Estimates from a network trained on simulations for possibly hypothetical materials (not simulated directly):

[ML-r2SCAN+rVV10 with HSE06 band edges] Cu2CdGeTe2Se2 (space group C2, No. 5), Ga-for-Ge substitution (Ga_Ge) (remark: further charges may be stable): (0/−) level relative to the valence band maximum = 0.01 eV
[ML-r2SCAN with HSE06 band edges] Ag2Al2SeS3 (space group C2, No. 5), F-for-S substitution (F_S) (remark: further charges may be stable): (0/−) level relative to the valence band maximum = 2.16 eV
[ML-r2SCAN+rVV10 with HSE06 band edges] Mg3CdCu6SnTe8 (space group P-1, No. 2), Te on the Cd site (Te_Cd) (remark: further charges may be stable): (0/−) level relative to the valence band maximum = 0.68 eV
[ML-DD-RSH-CAM] Mg3Te2Se (space group Cc, No. 9), Cr-for-Mg substitution (Cr_Mg) (remark: further charges may be stable): (0/−) level relative to the valence band maximum = 2.40 eV
[ML-HSE] HgCd2Se2S (space group Imm2, No. 44), Li-for-Cd substitution (Li_Cd) (remark: further charges may be stable): (0/−) level relative to the valence band maximum = 0.02 eV
[ML-DD-RSH-CAM] Hf3GeO8 (space group I-42m, No. 121), Nb-for-Hf substitution (Nb_Hf) (remark: further charges may be stable): (0/−) level relative to the valence band maximum = 5.09 eV
[ML-HSE] CuSbS2 (space group Pnma, No. 62), N-for-S substitution (N_S) (remark: further charges may be stable): (0/−) level relative to the valence band maximum = 0.05 eV
[ML-DD-RSH-CAM] RhBO3 (space group P21/m, No. 11), O monovacancy (V_O) (remark: further charges may be stable): (0/−) level relative to the valence band maximum = 3.01 eV